Approximate values: calculated results with some random noise added.

For a system consisting of tin replacing germanium or silicon at the interface of Si0.5Ge0.5 grown on (001)-oriented germanium (0.78×10¹⁴ per cm²) (remark: the alloy is an ordered stand-in), the approximate r²SCAN band line-up shift (Si0.5Ge0.5 minus Ge) is 0.0 eV.
The short answer is that the approximate HSE ΔE_seg (bulk Ge → interface) for lead replacing germanium or silicon at the interface of Si0.5Ge0.5 grown on (001)-oriented germanium (1.55×10¹⁴ per cm²) (remark: the alloy is an ordered stand-in) is -0.09 eV.
Approximate r²SCAN puts the ΔE for impurity transfer (bulk Si → bulk Si0.5Ge0.5) for H as an interstitial at the interface of Si0.5Ge0.5 on Si(111) (1.95×10¹⁴ per cm²) (remark: the alloy is an ordered stand-in) at about 0.17 eV.
The metastable donor ionization energy (+/0) for the O_P-O_P associate in ZB indium phosphide, according to approximate HSE, is about 0.44 eV.
In the case of the Al_Hf-H_i associate in monoclinic ordered Hf0.5Zr0.5O2 (Pc, an ordered alloy), the E_b (energy released on pairing) for neutral defects from approximate HSE is about 5.55 eV.
Checked the approximate r²SCAN double donor level (2+/+) above E_v for the F_O-Zr_Y associate in bixbyite yttrium oxide and got 3.41 eV.
This section concerns a vacancy of O next to a vacancy of Zr in monoclinic ZrO2 (P21/c), whose metastable double acceptor level (−/2−) below E_c in approximate HSE is 3.98 eV.
We consider Ge on Y's site next to interstitial O in cubic Y2O3 (Ia-3) (remark: Ge_Y–O_i(-1) is lower with its parts further apart), for which the approximate HSE metastable acceptor ionization energy (0/−) is about 2.08 eV.
With approximate r2SCAN+rVV10 with HSE06 band edges, the E_c(PtTeS) - E_c(PtSeTe) for a PtTeS/PtSeTe van der Waals heterostructure (remark: unreliable, as it has next to no gap) is -1.09 eV.
The migration barrier within the (0 0 1) plane obtained with approximate HSE for phosphorus diffusing interstitially in wurtzite beryllium oxide (q=+5) (remark: In r2SCAN another form that isn't compact lies up to 0.1 eV below the one that the barrier counts from) is 3.64 eV.
The approximate HSE06 + spin-orbit coupling data give the E_c(CdS0.6875Se0.3125) - E_c(InAs0.625P0.375) for InP0.375As0.625/CdSe0.3125S0.6875 on a (110) CdS0.6875Se0.3125 substrate (remark: this method failed a lab check: barrier for electrons) as 0.28 eV.
In this work, the E(d = 3.74 Å) − E(nearest pair) for q = +3 (lowest found) for the B_Ga-V_N associate in wurtzite gallium nitride (P6_3mc) at the approximate r²SCAN level is 1.4 eV.
The approximate r²SCAN value of the E_v(Ge) - E_v(Si) for the Ge/Si(001) interface is 0.73 eV.
Turning to F on O's site next to Mg on Zn's site in wurtzite ZnO (P63mc), the approximate r²SCAN E(d = 4.57 Å) − E(nearest pair) for q = +1 (lowest found) amounts to 0.3 eV.
For a LaOCl/MoTe2 van der Waals heterostructure (remark: this method failed a lab check: barrier for holes), the E_v(MoTe2) - E_v(LaOCl) at the approximate r2SCAN+rVV10 with HSE06 band edges level of theory is about 2.80 eV.
Result for Ni(111) bonded to α-cristobalite-type SiO2(111) (remark: this method failed a lab check: a work of adhesion's change between two substrates), approximate r2SCAN+rVV10 level, work of separation: 0.94 J/m².
For the Sb-doped a-Ti0.50(Si,Ge)0.50/Si0.5Ge0.5 contact (sample 9, dopant on Ge site 3 in plane 3, with 2 Ge and 2 Si neighbors), the approximate r2SCAN (VASP, relaxed, spin orbit: False) Φ_Bn shift is -0.38 eV.
